Neural-network predictions for known or invented materials (not first-principles results).

When As2BFeHRbSe9 (P21/c, #14) is calculated with ML-r2SCAN+U, the effective mass (holes) is 3.3 mₑ. When LiNaTe2Zn (P3m1, #156) is calculated with ML-r²SCAN, the effective mass (holes) is 0.70 mₑ. When In8MgS7Se6 (C2, #5) is calculated with ML-r2SCAN+rVV10, the effective mass (holes) is 1.40 mₑ. We ran ML-r²SCAN on Li5NaS6Zn3 (P31m, #157) and found that its effective mass (holes) is 1.17 mₑ. We ran ML-r2SCAN+U on AcBiO4 (I41/amd) and found that its effective mass (holes) is 3.23 mₑ. When MgNiO2 (Pm, #6) is calculated with ML-r2SCAN+U, the effective mass (holes) is 1.97 mₑ. When CsNOTi (Pmmn, #59) is calculated with ML-r²SCAN, the effective mass (holes) is 1.10 mₑ. When Li2SrSiSe4 (I-42m) is calculated with ML-r²SCAN, the effective mass (holes) is 0.73 mₑ. When Ni3Pd2O7 (Cmc21) is calculated with ML-r2SCAN+U, the effective mass (holes) is 4.2 mₑ. We ran ML-r2SCAN+rVV10 on LaO4Pa (C2/m, #12) and found that its effective mass (holes) is 1.73 mₑ. We ran ML-r2SCAN+rVV10 on RbTlSe2 (I4/mcm) and found that its effective mass (holes) is 1.14 mₑ. We ran ML-r²SCAN on Ba2BiNbO6 (C2/m) and found that its effective mass (holes) is 0.47 mₑ. When GaLiS4Zn2 (I-42m, #121) is calculated with ML-HSE06 with spin-orbit coupling where it matters, averaged at 300 K, over all directions, the average effective mass of holes with the HSE06 hybrid functional is 0.88 mₑ. When As6O24SrTi4 (R-3, #148) is calculated with ML-r²SCAN, the effective mass (holes) is 14.4 mₑ. We ran ML-r²SCAN on GeMg2N4Ti (Pmn21, #31) and found that its effective mass (holes) is 1.88 mₑ. We ran ML-r2SCAN+rVV10 on C10H22N2O (C2/c) and found that its effective mass (holes) is 9.9 mₑ.